Nb4GeN2Se (space group #187)
functional: ML-r²SCAN
absorption cross section per unit volume of a small sphere in water from 400 to 700 nm: 14.5 μm²/μm³

AuPd2La2 (space group #15)
functional: ML-r²SCAN
absorption cross section per unit volume of a small sphere in water from 400 to 700 nm: 18.7 μm²/μm³

Rh6Ni5MnMg8Sr2 (space group #12)
functional: ML-r²SCAN
absorption cross section per unit volume of a small sphere in water from 400 to 700 nm: 18.9 μm²/μm³

ZnLa2Ba4 (space group #139)
functional: ML-r²SCAN
absorption cross section per unit volume of a small sphere in water from 400 to 700 nm: 32.1 μm²/μm³

Ga3IrCa2 (space group #194)
functional: ML-r²SCAN
absorption cross section per unit volume of a small sphere in water from 400 to 700 nm: 14.9 μm²/μm³

InRu4B4 (space group I41/acd)
functional: ML-r²SCAN
absorption cross section per unit volume of a small sphere in water from 400 to 700 nm: 10.7 μm²/μm³

Pd9Zr2Zn (space group #157)
functional: ML-r²SCAN
absorption cross section per unit volume of a small sphere in water from 400 to 700 nm: 9.2 μm²/μm³

Ir3Rh3La2B4 (space group #10)
functional: ML-r²SCAN
absorption cross section per unit volume of a small sphere in water from 400 to 700 nm: 14.9 μm²/μm³

Ti2Pt3Cu4 (space group C2/m)
functional: ML-r²SCAN
absorption cross section per unit volume of a small sphere in water from 400 to 700 nm: 9.2 μm²/μm³

AlZnPt2Sr (space group #119)
functional: ML-r²SCAN
absorption cross section per unit volume of a small sphere in water from 400 to 700 nm: 22.5 μm²/μm³

SnBa2Pd5 (space group #139)
functional: ML-r²SCAN
absorption cross section per unit volume of a small sphere in water from 400 to 700 nm: 19.1 μm²/μm³

ordered Sc3.5Al1.5N (space group #65)
functional: ML-r²SCAN
absorption cross section per unit volume of a small sphere in water from 400 to 700 nm: 14.4 μm²/μm³

Fe2Ga2U (space group #63)
functional: ML-r²SCAN
absorption cross section per unit volume of a small sphere in water from 400 to 700 nm: 13.4 μm²/μm³

Ti2Rh2Cu2InGa (space group P-4m2)
functional: ML-r²SCAN
absorption cross section per unit volume of a small sphere in water from 400 to 700 nm: 11.9 μm²/μm³

Al2Y9La (space group #141)
functional: ML-r²SCAN
absorption cross section per unit volume of a small sphere in water from 400 to 700 nm: 20.4 μm²/μm³

InPt2Mg6 (space group #71)
functional: ML-r²SCAN
absorption cross section per unit volume of a small sphere in water from 400 to 700 nm: 17.5 μm²/μm³

Rh3SPt4 (space group #139)
functional: ML-r²SCAN
absorption cross section per unit volume of a small sphere in water from 400 to 700 nm: 10.4 μm²/μm³

ordered CuGa1.5Al0.5 (space group #115)
functional: ML-r²SCAN
absorption cross section per unit volume of a small sphere in water from 400 to 700 nm: 9.8 μm²/μm³

GaZn2Ta (space group #123)
functional: ML-r²SCAN
absorption cross section per unit volume of a small sphere in water from 400 to 700 nm: 10.6 μm²/μm³

Be2Zn6ON (space group #225)
functional: ML-r²SCAN
absorption cross section per unit volume of a small sphere in water from 400 to 700 nm: 12.6 μm²/μm³

Au3Sr3Ca (space group #63)
functional: ML-r²SCAN
absorption cross section per unit volume of a small sphere in water from 400 to 700 nm: 55.0 μm²/μm³

Au2IrLa (space group #225)
functional: ML-r²SCAN
absorption cross section per unit volume of a small sphere in water from 400 to 700 nm: 16.4 μm²/μm³

SrCaHf7TiNi (space group P31m)
functional: ML-r²SCAN
absorption cross section per unit volume of a small sphere in water from 400 to 700 nm: 16.6 μm²/μm³

InAgBaSr (space group #216)
functional: ML-r²SCAN
absorption cross section per unit volume of a small sphere in water from 400 to 700 nm: 28.7 μm²/μm³

Sr3Rh3Zn8 (space group Immm)
functional: ML-r²SCAN
absorption cross section per unit volume of a small sphere in water from 400 to 700 nm: 23.4 μm²/μm³

Ag2Fe3 (space group #123)
functional: ML-r²SCAN
absorption cross section per unit volume of a small sphere in water from 400 to 700 nm: 19.8 μm²/μm³

Zn2NiY6 (space group #189)
functional: ML-r²SCAN
absorption cross section per unit volume of a small sphere in water from 400 to 700 nm: 22.3 μm²/μm³

HfS2NiCu2Sn3 (space group Amm2)
functional: ML-r²SCAN
absorption cross section per unit volume of a small sphere in water from 400 to 700 nm: 13.5 μm²/μm³

Sc12Ni6Cu (space group Im-3)
functional: ML-r²SCAN
absorption cross section per unit volume of a small sphere in water from 400 to 700 nm: 17.1 μm²/μm³

Ga3Co4V (space group #139)
functional: ML-r²SCAN
absorption cross section per unit volume of a small sphere in water from 400 to 700 nm: 9.5 μm²/μm³

Pd4Sn8Al21Zr6La3 (space group #12)
functional: ML-r²SCAN
absorption cross section per unit volume of a small sphere in water from 400 to 700 nm: 11.9 μm²/μm³

Sr3Ga2Al4 (space group C2/m)
functional: ML-r²SCAN
absorption cross section per unit volume of a small sphere in water from 400 to 700 nm: 14.0 μm²/μm³